Within ML-r²SCAN, ZrSb$_2$S$_6$ (P4$_2$/m) is found to have an electron polaron mass of 0.66 m₀. B$_2$Al$_4$O$_9$ (P2$_1$/m) was studied in ML-r2SCAN+rVV10 and r2SCAN, where its electron polaron mass equals 0.70 m₀.